Machine-learning estimates, not calculations

{"compound": "P42/mnm IrO2 (101)/P42/mnm RuO2 (101) junction", "method": "estimated r2SCAN+rVV10", "work of separation [J m-2]": 4.35}
{"compound": "Pm-3m SrMg(110) on Pm-3n Nb3Pt(110)", "method": "estimated r2SCAN+rVV10", "work of separation [J m-2]": 2.82}
{"compound": "Fm-3m YSb (100)/Fm-3m Co2MnGe (110) junction", "method": "estimated r2SCAN+rVV10", "work of separation [J m-2]": 2.03}
{"compound": "VSi2 (0001) (C40 structure) covered by Nb (110)", "method": "estimated r2SCAN+rVV10", "remark": "this method has passed no lab check, and failed one on pairs that react", "work of separation [J m-2]": 4.63}
{"compound": "P63/mmc CaIn2P2 (0001)/P-3m1 Pd3P2S8 (0001) junction", "method": "estimated r2SCAN+rVV10", "work of separation [J m-2]": 0.56}
{"compound": "C2/m Ni3Sn4 (100)/P-3m1 Sm2O2S (0001) junction", "method": "estimated r2SCAN+rVV10", "remark": "this method failed a lab check: work of separation", "work of separation [J m-2]": 1.29}
{"compound": "P63/mcm Zr5Al3C (10-10)/Fm-3m CaSe (100) junction", "method": "estimated r2SCAN+rVV10", "remark": "this method failed a lab check: work of separation", "work of separation [J m-2]": 0.85}
{"compound": "Pm-3m ZrIr3 (111)/P-6m2 NbN (10-10) junction", "method": "estimated r2SCAN+rVV10", "work of separation [J m-2]": 3.06}
{"compound": "Fd-3m MgIn2S4(100) on I-4 ZnAl2Se4(100)", "method": "estimated r2SCAN+rVV10", "work of separation [J m-2]": 0.2}
{"compound": "P63/mmc Zr (0001)/Fm-3m RbBr (110) junction", "method": "estimated r2SCAN+rVV10", "remark": "this method failed a lab check: work of separation", "work of separation [J m-2]": 0.63}
{"compound": "P63/mmc Hf3Al3C5 (0001)/C2/m Al2O3 (100) junction", "method": "estimated r2SCAN+rVV10", "remark": "this method failed a lab check: work of separation", "work of separation [J m-2]": 1.14}
{"compound": "Fm-3m LaSb (100)/I4/m Ti5Te4 (110) junction", "method": "estimated r2SCAN+rVV10", "work of separation [J m-2]": 0.62}
{"compound": "Fm-3m Au (100)/P63/mmc Co (10-10) junction", "method": "estimated r2SCAN+rVV10", "work of separation [J m-2]": 3.05}
{"compound": "Al2SiO5 (101) (andalusite structure) covered by W (110)", "method": "estimated r2SCAN+rVV10", "remark": "this method failed a lab check: a work of adhesion's change between two substrates", "work of separation [J m-2]": 1.42}
{"compound": "Pm-3m CoGa (110)/P21/c LaVO4 (010) junction", "method": "estimated r2SCAN+rVV10", "remark": "this method failed a lab check: work of separation", "work of separation [J m-2]": 0.66}
{"compound": "Pnma GeSe (100)/Fm-3m CeO2 (111) junction", "method": "estimated r2SCAN+rVV10", "work of separation [J m-2]": 0.64}
{"compound": "R3m BaTiO3 (11-20)/Ia-3 Pr2O3 (110) junction", "method": "estimated r2SCAN+rVV10", "work of separation [J m-2]": 1.76}
{"compound": "Pa-3 PdAs2 (100)/Fm-3m Ca (100) junction", "method": "estimated r2SCAN+rVV10", "work of separation [J m-2]": 2.09}
{"compound": "P63mc ZnO (10-10)/P-3m1 MgAl2C2 (10-11) junction", "method": "estimated r2SCAN+rVV10", "work of separation [J m-2]": 1.87}
{"compound": "Cmcm TaB (111)/P63/mmc Ti3Al (20-21) junction", "method": "estimated r2SCAN+rVV10", "work of separation [J m-2]": 4.6}
{"compound": "LaB6 (111) (calcium hexaboride structure) covered by CoAl (110)", "method": "estimated r2SCAN+rVV10", "remark": "this method has passed no lab check, and failed one on pairs that react", "work of separation [J m-2]": 2.19}
{"compound": "P63/mmc Nd(0001) on I-42d CuBSe2(101)", "method": "estimated r2SCAN+rVV10", "remark": "this method failed a lab check: work of separation", "work of separation [J m-2]": 2.12}
{"compound": "Cmmm Ta5B6 (010)/P4/mmm MnAl (001) junction", "method": "estimated r2SCAN+rVV10", "work of separation [J m-2]": 5.37}
{"compound": "In(101) on LiGaO2(010) (β-NaFeO2 structure)", "method": "estimated r2SCAN+rVV10", "remark": "this method failed a lab check: a work of adhesion's change between two substrates", "work of separation [J m-2]": 0.92}
{"compound": "Pnna GeAsSe (001)/R-3m B (01-12) junction", "method": "estimated r2SCAN+rVV10", "work of separation [J m-2]": 2.24}
{"compound": "R32 Ni3Se2 (11-20)/Pn-3m Cu2O (110) junction", "method": "estimated r2SCAN+rVV10", "remark": "this method failed a lab check: work of separation", "work of separation [J m-2]": 2.33}
{"compound": "P63/mmc Mg(0001) on R-3m B13C2(0001)", "method": "estimated r2SCAN+rVV10", "work of separation [J m-2]": 2.53}
{"compound": "P-3m1 Ag2F (01-11)/Fm-3m Mg2Si (110) junction", "method": "estimated r2SCAN+rVV10", "remark": "this method failed a lab check: work of separation", "work of separation [J m-2]": 2.43}
{"compound": "P63mc CdBr2(0001) on P-3m1 MgBe2N2(0001)", "method": "estimated r2SCAN+rVV10", "work of separation [J m-2]": 0.23}
{"compound": "P6/mmm SrPd5(11-21) on I4/mcm Mo5Si3(101)", "method": "estimated r2SCAN+rVV10", "work of separation [J m-2]": 3.99}
{"compound": "Pm-3m BaMoO3 (100)/Fm-3m ThO2 (110) junction", "method": "estimated r2SCAN+rVV10", "remark": "this method failed a lab check: work of separation", "work of separation [J m-2]": 1.74}
{"compound": "P63/mmc Ta3AlC2 (0001)/F-43m AlAs (111)B junction", "method": "estimated r2SCAN+rVV10", "remark": "this method failed a lab check: work of separation", "work of separation [J m-2]": 3.48}